Approximate values: calculated results with some random noise added.

In this work, the (-1/-2) charge transition level above the VBM for Cu_Ga–Si_As in zinc-blende gallium monoarsenide (remark: Cu_Ga–Si_As can rearrange into a lower defect) at the approximate HSE06 level is about 0.1 eV.
Going by approximate PBE0, the (-1/-2) charge transition level above the VBM for Sr_Hf–Zr_Hf in baddeleyite-type hafnium dioxide should be 1.1 eV.
In the case of Mg_Zn–Na_Zn in B4 zinc monoxide (remark: a level of Mg_Zn–Na_Zn(0) may be missing; a level of Na_Zn may be missing), the pair binding energy for neutral pair from neutral constituents (> 0 is attractive) from approximate HSE06 is about 0.1 eV.
For the (+1/0) charge transition level above the VBM of Si vacancy in 4H-SiC (P63mc) (remark: v_Si(+1) can rearrange into a lower defect; v_Si can rearrange into a lower defect; at or just beyond a band edge in HSE06), approximate r²SCAN yields 0.07 eV.
For Be on In's site next to Sn on In's site in zinc-blende InP (F-43m), approximate r²SCAN gives the pair binding energy for Be_In⁻¹ + Sn_In⁺¹ → (Be_In-Sn_In)⁰ (> 0 is attractive) as 0.46 eV.
Within the approximate HSE06 approximation, the pair binding energy for neutral pair from neutral constituents (> 0 is attractive) for Sc_Hf–Y_Hf in ferroelectric orthorhombic hafnium dioxide (remark: the host may rearrange around Sc_Hf–Y_Hf(0)) takes the value 1.12 eV.
Result for tetragonal YSi2(001) deposited on orthorhombic Sr3As4(110) (remark: this method failed a lab check: a barrier's change between two metals on one substrate), approximate r²SCAN+rVV10 with HSE06 band edges level, n-SBH: 0.35 eV.
The value we adopt for the approximate r²SCAN minimum energy found with respect to the nearest pair for charge -2 and defect–defect distance 5.87 Å of Be_Ga–Zn_Ga in CuAu-I ordered GaInAs2 (P-4m2, alloy with ordered site occupancy) is 0.02 eV.
Our approximate r²SCAN estimate of the upper bound to the energy barrier for migration in three dimensions for diffusion of interstitial Ni in gallium mononitride (GaN) (P63mc, wurtzite, q = 0) is about 2.11 eV.
The approximate r²SCAN number for the Gibbs energy of GB segregation of the Ta host with Au solute at T = 650 K is -0.5 eV.
The approximate HSE06 + spin-orbit coupling number for the electron barrier from GaAs0.875P0.125 into MgS0.9375Te0.0625 of GaAs0.875P0.125/MgS0.9375Te0.0625 on Ge(110) (remark: this method failed a lab check: barrier for electrons) is about 0.54 eV.
If you need the (+4/0) charge transition level above the VBM for C on O's site next to a vacancy of O in monoclinic HfO2 (P21/c), approximate r²SCAN gives 2.17 eV.
Using approximate r²SCAN, we find that the transfer energy from bulk Ge to bulk GaAs for Cu (interstitial) at the boundary between the GaAs layer and the underlying Ge(110) (1.46 x 10^14 cm^-2) (remark: another sort of site lies lower) is about 0.3 eV.
For the metastable (0/-1) charge transition level above the VBM of F_O–Va_Sr in antiferrodistortive strontium titanium oxide (remark: sensitive to the host's soft mode; the perfect host can distort, which the reference lacks), approximate HSE06 yields 0.26 eV.
Applied to the Si/amorphous Hf0.50Si0.50 interface (sample 4) with B in place of Si at site 2 of layer 1 (neighboring atoms: 1 Hf and 3 Si), approximate r²SCAN (Ansatz, unrelaxed, k points: 4, spin orbit: False) gives the ΦBn shift as about 0.1 eV.
Modelling β-Al0.25Ga1.75O3/β-Al0.5In0.25Ga1.25O3 on β-Al0.25Ga1.75O3(010) (remark: this method failed a lab check: barrier for holes) with approximate dielectric-dependent hybrid + spin-orbit coupling, one finds that the hole barrier from β-Al0.25Ga1.75O3 into β-Al0.5In0.25Ga1.25O3 is about -0.03 eV.
Approximate r²SCAN minimum energy found with respect to the nearest pair for charge +1 and defect–defect distance 4.03 Å for Mg_In–Va_O in bixbyite indium sesquioxide: about 0.51 eV.
